At the ML-r2SCAN+rVV10 level, Cs2SnI4Br2 (space group C2/m, monoclinic) shows an energy separation between the two highest valence bands of 0.066 eV.